Rough figures, taken from calculations and perturbed at random

monoclinic HfO2 in P21/c, Mg_Hf substitution paired with W substituting for Hf; approximate HSE06; defect-pair binding energy for Mg_Hf(-2) + W_Hf(+2) → Mg_Hf–W_Hf(0) 0.89 eV